| formula | method | remark | electron barrier [eV] |
|---|---|---|---|
| Pd₃Sn on top of β-Ga₂O₃ (2̄01) | ML-r²SCAN with HSE06 band edges | this method failed a lab check | 0.96 |
| Nb₃Sb on top of AlGaN₂ (0001̄) | ML-r²SCAN with HSE06 band edges | this method failed a lab check | 1.58 |
| RuGa on GaN(10-10) | ML-r²SCAN with HSE06 band edges | this method failed a lab check | 1.25 |
| Ag on top of 4H-SiC (0001̄) | ML-r²SCAN with HSE06 band edges | this method failed a lab check | 1.53 |
| V₃Ir on top of SiGe (110) | ML-r²SCAN with HSE06 band edges | this method failed a lab check | 0.70 |
| Zr₃Ir on top of SiGe (110) | ML-r²SCAN with HSE06 band edges | this method failed a lab check | 0.53 |
| AuIn₂ on top of Si (100) | ML-r²SCAN with HSE06 band edges | this method failed a lab check | 0.67 |
| V₂H on top of SiGe (100) | ML-r²SCAN with HSE06 band edges | this method failed a lab check | 0.65 |
| MgAu on top of ZnO (0001̄) | ML-r²SCAN with HSE06 band edges | this method failed a lab check | 0.12 |
| AuPb₂ on top of InAlAs₂ (001) | ML-r²SCAN with HSE06 band edges | this method failed a lab check | 0.75 |
| Rh2Si on AlGaN2(000-1) | ML-r²SCAN with HSE06 band edges | this method failed a lab check | 2.04 |
| PtSb on top of 3C-SiC (110) | ML-r²SCAN with HSE06 band edges | this method failed a lab check | 0.69 |
| TiC on top of AlN (0001) | ML-r²SCAN with HSE06 band edges | this method failed a lab check | 3.20 |
| Pt₃Si on top of β-Ga₂O₃ (001) | ML-r²SCAN with HSE06 band edges | this method failed a lab check | 0.82 |
| VNi₂Ga on top of Si (111) | ML-r²SCAN with HSE06 band edges | this method failed a lab check | 0.44 |
| IrSn2 on diamond(110) | ML-r²SCAN with HSE06 band edges | this method failed a lab check | 4.22 |